amorphous Zn44Si31B25 oxide; ML-r2SCAN+rVV10 (remark: a learned potential made the glass); formation energy -2.34 eV/atom